Machine-learning estimates, not calculations

Within ML-r2SCAN+rVV10, a film of orthorhombic AlGaN₂ (100) [wurtzite (11-20)] on β-Mg₂Si (110) is found to have a work of separation per unit area of 1.46 J m-2.
Within ML-r2SCAN+rVV10, a film of hexagonal Ti₃Se₄ (101̄0) on rhombohedral NiS (022̄1) is found to have a work of separation per unit area of 1.83 J m-2.
Within ML-r2SCAN+rVV10, P6/mmm ThIr5(0001) on R-3 In6WO12(0001) (remark: this method failed a lab check: work of separation) is found to have a work of separation per unit area of 2.22 J m-2.
a film of tetragonal Sr₄As₂O (001) on trigonal Sm₂O₂S (0001) was studied in ML-r2SCAN+rVV10, where its work of separation per unit area equals 0.6 J m-2.
Within ML-r2SCAN+rVV10, a film of bcc K (110) on rhombohedral Ba₃W₂O₉ (011̄2) (remark: this method failed a lab check: work of separation) is found to have a work of separation per unit area of 0.61 J m-2.
a film of cubic LaNi₂ (100) on orthorhombic Ba₂ZnSb₂ (010) was studied in ML-r2SCAN+rVV10 (remark: this method failed a lab check: work of separation), where its work of separation per unit area equals 1.43 J m-2.
a film of orthorhombic Nb₂B₃ (010) on hexagonal ScB₂ (0001) was studied in ML-r2SCAN+rVV10, where its work of separation per unit area equals 5.49 J m-2.
Within ML-r2SCAN+rVV10, a film of cubic YB₁₂ (100) on cubic Ca (100) is found to have a work of separation per unit area of 2.62 J m-2.